Estimated by a model fitted to DFT

Q: What does ML-estimated HSE06 give for the first-neighbour pair formed by a single La atom replacing Hf and a single Hf vacancy in baddeleyite-type HfO2?
A: The complex binding energy for total charge -5 is -0.21 eV.

Q: What does surrogate HSE06 give for a nearest-neighbor pair of a tantalum atom occupying an aluminum site and a molybdenum atom occupying an aluminum site in theta-Al2O3?
A: The charge-conserving binding energy for Mo_Al(+2) + Ta_Al(+2) → Mo_Al–Ta_Al(+4) is -1.73 eV.

Task: estimate the ML-estimated HSE06 result for the Pt_C-O_i pair in 4H-SiC.
Answer: complex binding energy for total charge -2 1.45 eV